Approximate values from a learned model for real and hypothetical materials (not calculations):

Calculations on amorphous Ge0.19Sb0.12Te0.16Se0.53 with ML-r2SCAN+rVV10 (remark: a learned potential made the glass) yield a Young's modulus of 16.6 GPa.